Estimates for ideal, clean interfaces

crystal, method, remark, result
CuPd(110) on WO2(111) (tugarinovite structure), surrogate r2SCAN+rVV10, "this method has passed no lab check, and failed one on pairs that react", work of separation (WoS) 1.9 J m-2
rhombohedral KNdS₂(101̄4) covered by cubic TiC(100), surrogate r2SCAN+rVV10, this method failed a lab check: work of separation, work of interfacial separation 0.7 J m-2
R-3m PdCoO2(01-12) on P63/mmc Mo2GaC(10-12), surrogate r2SCAN+rVV10, -, work of interfacial separation 2.3 J m-2
B2 TbZn(110) covered by orthorhombic CuTe(001), surrogate r2SCAN+rVV10, -, work of interfacial separation 1.5 J m-2
Pnma TiSi(110) on Ima2 Ca2Al2O5(010), surrogate r2SCAN+rVV10, this method failed a lab check: work of separation, work of interfacial separation 1.8 J m-2
N-terminated Ta₂N(112̄1) (ε-Fe2N type)–Sr(111) interface, surrogate r2SCAN+rVV10, "this method has passed no lab check, and failed one on pairs that react", work of separation (WoS) 1.6 J m-2
monoclinic Nb₂O₅(100) covered by tetragonal BaCu₂O₂(100), surrogate r2SCAN+rVV10, -, work of interfacial separation 1.5 J m-2
P63/mmc Hf3Al3C5(0001) on Pnma PtSi(011), surrogate r2SCAN+rVV10, -, work of interfacial separation 2.9 J m-2
cubic ScPt₃(100) covered by cubic YMg(100), surrogate r2SCAN+rVV10, -, work of interfacial separation 4.5 J m-2
orthorhombic Ca₃GeO(011) covered by MAX-phase Zr₂InN(0001), surrogate r2SCAN+rVV10, this method failed a lab check: work of separation, work of interfacial separation 2.7 J m-2
face-centered cubic Au(100) covered by anti-ThCr2Si2-type Gd₂BiO₂(103), surrogate r2SCAN+rVV10, -, work of interfacial separation 1.4 J m-2
cubic CsPbBr₃(100) covered by orthorhombic Sr₂Nb₂O₇(010), surrogate r2SCAN+rVV10, -, work of interfacial separation 0.5 J m-2
Pbcn V2C(010) on R-3c ZnCO3(10-14), surrogate r2SCAN+rVV10, this method failed a lab check: work of separation, work of interfacial separation 1.9 J m-2
cubic ScPt(111) covered by hexagonal MoP(0001), surrogate r2SCAN+rVV10, -, work of interfacial separation 3.5 J m-2
Pm-3m YPd3(111) on Fm-3m Pt(111), surrogate r2SCAN+rVV10, -, work of interfacial separation 3.7 J m-2
zircon-type CaCrO₄(100) covered by orthorhombic Zr₂Se(010), surrogate r2SCAN+rVV10, this method failed a lab check: work of separation, work of interfacial separation 2.9 J m-2